# A fitted model's guesses

1. MgCoCl4·8H2O [P-1]: ML-r²SCAN+U (remark: without LO-TO splitting) ω_max(Γ) 3775 cm⁻¹
2. SrSeO4 [Pbcn]: ML-HSE (remark: without LO-TO splitting) ω_max(Γ) 930 cm⁻¹
3. CsPaOTe2 [P21/m]: ML-r²SCAN+rVV10 (remark: without LO-TO splitting) ω_max(Γ) 643 cm⁻¹
4. monoclinic Ti16Zn14BiO40 [No. 12]: ML-r²SCAN+U (remark: without LO-TO splitting) ω_max(Γ) 703 cm⁻¹
5. monoclinic Ga2ScAs3 [No. 5]: ML-HSEsol (remark: without LO-TO splitting) ω_max(Γ) 298 cm⁻¹
6. tetragonal BaZnAsF [No. 129]: ML-r²SCAN (remark: without LO-TO splitting) ω_max(Γ) 266 cm⁻¹
7. tetragonal Tm2Zr2O7 [No. 92]: ML-r²SCAN (remark: without LO-TO splitting) ω_max(Γ) 781 cm⁻¹
8. triclinic Ti15Fe5Bi4O42 [No. 2]: ML-r²SCAN+U (remark: without LO-TO splitting) ω_max(Γ) 811 cm⁻¹